Estimates, from a fitted model

# ML-estimated fundamental gap [eV]; ML-estimated bulk modulus B [GPa]
AgI7La2: 3.20 22.1
As2Na3S8Sm: 2.24 24.8
O7Pr3W: 2.35 122
ZnAs0.5P1.5Ge: 1.88 77
EuS9TeW2: 1.46 27.3
Cs2Sn0.9Ga0.1I5.97: 1.18 10.4
B3Se: 2.73 97
ClISr: 5.86 30.7